Estimates, from a fitted model

Each compound, then its ML-estimated highest zone-centre phonon frequency [meV]
NaBa2ClO6 100
Li2ZnMo2S8 65
Hg3AsS4 46
Si2N 96
nickel dioxide 81
Al4CaBaO8 (No. 44) 120
Zr5Rb6K4Si6O27 130
RbLi2Al3H12 230
AlP3 61
SmZn2As2 27
PtCrO4 94
V2YbLi3O8 (No. 164) 120
ordered Al0.75Ga0.25P 56
Sr2Fe0.16Ni0.84Te0.91O6 93
WFeVO7 130
Cl8Co7Er10O18 84
MnFeTiS7 54
Zn3Ta3N 72
TiBa4N4 83
WBeBa2O6 110
WMgS4 59
CuKTe2O8 110
cesium tetrabromopalladate(II) 30
Ni0.03Cu0.97 32